{"compound": "orthorhombic SmRh2RuB2", "space_group": "No. 65", "system": "(0 4 1) facet", "method": "ML-r²SCAN", "work function φ [eV]": 3.8}
{"compound": "monoclinic LaCu2Sn2", "space_group": "No. 11", "system": "(1 0 1) facet", "method": "ML-PBEsol", "work function φ [eV]": 3.4}
{"compound": "Mo2C", "space_group": "P-31m", "system": "(10-11) surface", "method": "ML-r²SCAN", "work function φ [eV]": 3.9}
{"compound": "trigonal Sr3TaO5", "space_group": "No. 147", "system": "(0001) facet", "method": "ML-r²SCAN", "work function φ [eV]": 3.0}
{"compound": "rhombohedral Y2SBr2", "space_group": "No. 166", "system": "(0001) facet", "method": "ML-r2SCAN+D4", "work function φ [eV]": 3.7}
{"compound": "monoclinic AuTiTe4", "space_group": "No. 11", "system": "(1 1 -2) facet", "method": "ML-r²SCAN", "work function φ [eV]": 4.9}
{"compound": "tetragonal Hf4Ta5Ti4Ni2P2", "space_group": "No. 123", "system": "(1 0 0) facet", "method": "ML-r²SCAN", "work function φ [eV]": 3.9}
{"compound": "SrLaB12", "space_group": "Fm-3m", "system": "(331) surface", "method": "ML-r²SCAN", "work function φ [eV]": 3.8}
{"compound": "Fe2CoSnC", "space_group": "P4/mmm", "system": "(001) surface", "method": "ML-r²SCAN", "work function φ [eV]": 4.4}
{"compound": "tetragonal In4Sb3S", "space_group": "No. 121", "system": "(1 0 2) facet", "method": "ML-r2SCAN+rVV10", "work function φ [eV]": 4.2}
{"compound": "trigonal Hg3SbF6", "space_group": "No. 162", "system": "(10-10) facet", "method": "ML-r2SCAN+rVV10", "work function φ [eV]": 5.2}
{"compound": "tetragonal LaCoSi", "space_group": "No. 129", "system": "(0 0 1) facet", "method": "ML-PBEsol", "work function φ [eV]": 2.2}